DyAlO3 (P6_3/mmc, #194) by ML-r²SCAN → hole effective mass m_p* 1.31 mₑ
Cu5Pt4O9 (I-42m, #121) by ML-r2SCAN+U → hole effective mass m_p* 2.70 mₑ
BaCu(SO3)F2 (P63/m) by ML-r²SCAN → hole effective mass m_p* 11.5 mₑ
BaCa3Te4 (Cm, #8) by ML-r2SCAN+rVV10 → hole effective mass m_p* 0.90 mₑ
InSc2S4Cl (C2/m, #12) by ML-r2SCAN+rVV10 → hole effective mass m_p* 0.91 mₑ
InCdF3 (R-3c, #167) by ML-r2SCAN+U → hole effective mass m_p* 2.14 mₑ
Cs2TcI3Br3 (I41/acd) by ML-r2SCAN+rVV10 → hole effective mass m_p* 1.68 mₑ
K12V4Se3S9O4 (Cmc21) by ML-r²SCAN → hole effective mass m_p* 7.6 mₑ
Cs3Bi(SbO4)2 (P-3m1, #164) by ML-r²SCAN → hole effective mass m_p* 2.66 mₑ
C9H7NS2 (C2/c, #15) by ML-r2SCAN+rVV10 → hole effective mass m_p* 5.9 mₑ
Mn2ZnAs2 (P4_2/nmc, #137) by ML-r²SCAN → hole effective mass m_p* 0.77 mₑ
CoAs2RhS2 (P21/c) by ML-r²SCAN → hole effective mass m_p* 0.49 mₑ
MnThBr6 (P-31c, #163) by ML-r2SCAN+U+rVV10 → hole effective mass m_p* 5.8 mₑ
Pb2Lu2O5 (P-4m2) by ML-r²SCAN → hole effective mass m_p* 1.55 mₑ
Na4MoCl6F (I-4m2) by ML-r2SCAN+U+rVV10 → hole effective mass m_p* 8.2 mₑ
RaTi3GeN6 (C2/c, #15) by ML-r²SCAN → hole effective mass m_p* 1.54 mₑ